Estimates for ideal, clean interfaces

| compound | method | remark | work of separation [J/m²] |
|---|---|---|---|
| Na2PtO2(010) on top of RbHgF3(110) | ML-estimated r²SCAN+rVV10 | - | 1.3 |
| SrSn(010) on top of K2PdCl4(100) | ML-estimated r²SCAN+rVV10 | this method failed a lab check: work of separation | 0.9 |
| Ta2C(0001) on top of RbTmS2(0001) | ML-estimated r²SCAN+rVV10 | this method failed a lab check: work of separation | 0.4 |
| NiAl(110) on top of La2BiO2(101) | ML-estimated r²SCAN+rVV10 | - | 1.6 |
| RuAl(110) on Al-ended Nb2AlC(0001) (211 MAX structure) | ML-estimated r²SCAN+rVV10 | this method has passed no lab check, and failed one on pairs that react | 4.3 |
| F-43m ZnSe(111)A on R-3m KDyS2(0001) | ML-estimated r²SCAN+rVV10 | - | 0.4 |
| Pm-3m HoTl(111) on Fm-3m Au(100) | ML-estimated r²SCAN+rVV10 | - | 2.8 |
| NbSe2(0001) on top of CdZnTe2(112) [zincblende (110)] | ML-estimated r²SCAN+rVV10 | this method failed a lab check: work of separation | 0.3 |
| Mo(100) on top of Ca3BiN(100) | ML-estimated r²SCAN+rVV10 | this method failed a lab check: work of separation | 1.7 |
| RuB2(001) on top of WC(10-11) | ML-estimated r²SCAN+rVV10 | - | 4 |
| NbIr(110) on top of Y2Si2O7(110) | ML-estimated r²SCAN+rVV10 | this method failed a lab check: work of separation | 1.9 |
| Fm-3m ScB12(111) on Im-3m Cs(100) | ML-estimated r²SCAN+rVV10 | - | 1.2 |
| LuRh2(110) on top of NiCl2(0001) | ML-estimated r²SCAN+rVV10 | this method failed a lab check: work of separation | 0.6 |
| fcc Co(111) on top of cubic CdS(111)A | ML-estimated r²SCAN+rVV10 | this method failed a lab check: work of separation | 1.7 |
| CoSn2(101) on top of RbTmO2(10-14) | ML-estimated r²SCAN+rVV10 | this method failed a lab check: work of separation | 0.6 |
| PtGe2(010) on top of ScPd3(110) | ML-estimated r²SCAN+rVV10 | - | 3.2 |
| Dy(10-10) on top of TiAl3(112) | ML-estimated r²SCAN+rVV10 | - | 2.4 |
| hexagonal MoTe2(0001) on top of CuAlS2(101) | ML-estimated r²SCAN+rVV10 | - | 0.3 |
| TiO2(110) (P42/mnm) on top of BaTiSi3O9(0001) | ML-estimated r²SCAN+rVV10 | - | 1.6 |
| Ni3Si(100) on top of FeNi3(110) | ML-estimated r²SCAN+rVV10 | - | 4.6 |
| Fm-3m LaSe(100) on Pnma SrCaSn(001) | ML-estimated r²SCAN+rVV10 | this method failed a lab check: work of separation | 0.8 |
| Nb3Au(100) on top of ZnV2O6(001) | ML-estimated r²SCAN+rVV10 | this method failed a lab check: work of separation | 2.6 |
| film of Au(001) on Si2N2O(110) | ML-estimated r²SCAN+rVV10 | this method failed its lab check | 1.3 |
| Ni3Si(100) on top of TiSi(210) | ML-estimated r²SCAN+rVV10 | - | 4.7 |
| AlInN2(100) [wurtzite (11-20)] on top of InGaO3(0001) | ML-estimated r²SCAN+rVV10 | - | 3 |
| Sb(0001) on top of RbI(110) | ML-estimated r²SCAN+rVV10 | this method failed a lab check: work of separation | 0.2 |
| Fm-3m Al(100) on P42/mnm IrO2(101) | ML-estimated r²SCAN+rVV10 | - | 4.5 |
| tetragonal YSi2(103) on top of Ir2P(110) | ML-estimated r²SCAN+rVV10 | - | 3.1 |
| Ni5Ge3(100) on top of Na2S(110) | ML-estimated r²SCAN+rVV10 | this method failed a lab check: work of separation | 1.2 |
| Pm-3m MgAu(110) on Fd-3m ZrW2(100) | ML-estimated r²SCAN+rVV10 | - | 3.4 |
| TiC(100) on top of Nb2Se(100) | ML-estimated r²SCAN+rVV10 | - | 2 |
| Cu(111) on top of CsH(100) | ML-estimated r²SCAN+rVV10 | this method failed a lab check: work of separation | 0.9 |